Machine-learning estimates, not calculations

We ran ML-predicted r2SCAN+rVV10 on Hf(0001) on NbC(110) (rock salt structure) (remark: this method has passed no lab check, and failed one on pairs that react) and found that its work of separation W_sep is 4.96 J/m². When P63mc ZnO(0001)B on Pnma LaInO3(110) is calculated with ML-predicted r2SCAN+rVV10, the work of separation W_sep is 1.45 J/m². When an Au(001)/CoSi₂(111) stack is calculated with ML-predicted r2SCAN+rVV10 (remark: this method has passed no lab check, and failed one on pairs that react), the work of separation W_sep is 2.69 J/m². We ran ML-predicted r2SCAN+rVV10 on LaH₂(110)/Mg₃Sb₂(0001) (remark: this method failed a lab check: work of separation) and found that its work of separation W_sep is 1.29 J/m². When Li(110)/WC(101̄1) is calculated with ML-predicted r2SCAN+rVV10, the work of separation W_sep is 2.14 J/m². We ran ML-predicted r2SCAN+rVV10 on Pt(001) on Mo-ended SrMoO3(001) (cubic perovskite structure) (remark: this method has passed no lab check, and failed one on pairs that react) and found that its work of separation W_sep is 2.56 J/m². We ran ML-predicted r2SCAN+rVV10 on Sr(101̄0)/RuO₂(100) and found that its work of separation W_sep is 3.47 J/m². We ran ML-predicted r2SCAN+rVV10 on ThTe(110)/CaGeN₂(110) (remark: this method failed a lab check: work of separation) and found that its work of separation W_sep is 2.05 J/m².